Estimates for ideal, clean interfaces

* Zn(0001)/CoSi(001) stack: ML-predicted r²SCAN+rVV10 (remark: this method has passed no lab check, and failed one on pairs that react) interfacial cleavage energy 2.1 J/m²
* I4/mcm CoSn2(101) on Fm-3m NaF(100): ML-predicted r²SCAN+rVV10 (remark: this method failed a lab check: work of separation) work of separation (WoS) 0.26 J/m²
* hexagonal Mg(10-10) grown on cubic ZrRu(100): ML-predicted r²SCAN+rVV10 work of separation (WoS) 3.52 J/m²
* Pnma SrNbO3(100) on Fm-3m Ir(100): ML-predicted r²SCAN+rVV10 work of separation (WoS) 3.76 J/m²
* orthorhombic CoB(001) grown on cubic ScB12(100): ML-predicted r²SCAN+rVV10 work of separation (WoS) 4.24 J/m²
* orthorhombic ZnCl2(010) grown on cubic RbH(110): ML-predicted r²SCAN+rVV10 work of separation (WoS) 1.05 J/m²
* cubic Fe3Al(110) grown on tetragonal AgInS2(110): ML-predicted r²SCAN+rVV10 (remark: this method failed a lab check: work of separation) work of separation (WoS) 2.26 J/m²
* tetragonal Cr5B3(001) grown on cubic BaO(100): ML-predicted r²SCAN+rVV10 (remark: this method failed a lab check: work of separation) work of separation (WoS) 1.5 J/m²
* In(101)/Ti-terminated Ti5Si3(10−11) stack: ML-predicted r²SCAN+rVV10 (remark: this method has passed no lab check, and failed one on pairs that react) interfacial cleavage energy 2.44 J/m²
* Sc(0001)/baddeleyite-structured HfO2(111) stack: ML-predicted r²SCAN+rVV10 (remark: this method failed a lab check: a work of adhesion's change between two substrates) interfacial cleavage energy 2.08 J/m²
* Cd(0001)/TiN(001) stack: ML-predicted r²SCAN+rVV10 (remark: this method has passed no lab check, and failed one on pairs that react) interfacial cleavage energy 0.94 J/m²
* orthorhombic SrCaGe(001) grown on cubic CuI(111)B: ML-predicted r²SCAN+rVV10 work of separation (WoS) 0.89 J/m²
* cubic ThO2(111) grown on trigonal SrMg2As2(10-11): ML-predicted r²SCAN+rVV10 work of separation (WoS) 0.66 J/m²
* cubic TbTe(100) grown on trigonal CuScS2(11-20): ML-predicted r²SCAN+rVV10 (remark: this method failed a lab check: work of separation) work of separation (WoS) 1.1 J/m²
* hexagonal VB2(10-12) grown on tetragonal Sr4As2O(001): ML-predicted r²SCAN+rVV10 (remark: this method failed a lab check: work of separation) work of separation (WoS) 1.55 J/m²
* orthorhombic Cu3Sn(001) grown on tetragonal Sr3Ti2O7(001): ML-predicted r²SCAN+rVV10 (remark: this method failed a lab check: work of separation) work of separation (WoS) 0.69 J/m²
* cubic Ge(110) grown on rhombohedral KNdS2(0001): ML-predicted r²SCAN+rVV10 work of separation (WoS) 0.34 J/m²
* cubic La2O3(110) grown on orthorhombic YScO3(001): ML-predicted r²SCAN+rVV10 work of separation (WoS) 1.69 J/m²
* Fm-3m AgBr(110) on F-43m TiCoSb(110): ML-predicted r²SCAN+rVV10 work of separation (WoS) 1.62 J/m²
* Fm-3m Au(100) on R-3m Bi2Se3(0001): ML-predicted r²SCAN+rVV10 (remark: this method failed a lab check: work of separation) work of separation (WoS) 0.81 J/m²
* Sr(001)/tetragonal zirconia-structured HfO2(101) stack: ML-predicted r²SCAN+rVV10 (remark: this method failed a lab check: a work of adhesion's change between two substrates) interfacial cleavage energy 0.92 J/m²
* tetragonal TaMoN(001) grown on tetragonal CsN3(112): ML-predicted r²SCAN+rVV10 (remark: this method failed a lab check: work of separation) work of separation (WoS) 1.05 J/m²
* trigonal Sb2Te(0001) grown on tetragonal AgGaTe2(110): ML-predicted r²SCAN+rVV10 (remark: this method failed a lab check: work of separation) work of separation (WoS) 0.23 J/m²
* R-3m RbErS2(0001) on I222 Ag2BaSnSe4(010): ML-predicted r²SCAN+rVV10 work of separation (WoS) 0.33 J/m²
* Pm-3m HfRu(110) on Amm2 BaTiO3(010): ML-predicted r²SCAN+rVV10 (remark: this method failed a lab check: work of separation) work of separation (WoS) 2.26 J/m²
* cubic BaSnO3(100) grown on cubic KH(100): ML-predicted r²SCAN+rVV10 work of separation (WoS) 2.03 J/m²
* Pm-3m ScAl3(110) on Fm-3m Ag(100): ML-predicted r²SCAN+rVV10 work of separation (WoS) 2.28 J/m²
* cubic TiC(100) grown on tetragonal LuPO4(110): ML-predicted r²SCAN+rVV10 (remark: this method failed a lab check: work of separation) work of separation (WoS) 0.68 J/m²
* R-3m KHoS2(0001) on P63/mmc GaS(0001): ML-predicted r²SCAN+rVV10 work of separation (WoS) 0.19 J/m²
* orthorhombic Cu3Al(100) grown on hexagonal Pt2Si3(0001): ML-predicted r²SCAN+rVV10 work of separation (WoS) 2.66 J/m²
* hexagonal Sr(10-10) grown on hexagonal Re(0001): ML-predicted r²SCAN+rVV10 work of separation (WoS) 2.26 J/m²
* cubic Ta(111) grown on hexagonal Tm(0001): ML-predicted r²SCAN+rVV10 work of separation (WoS) 3.43 J/m²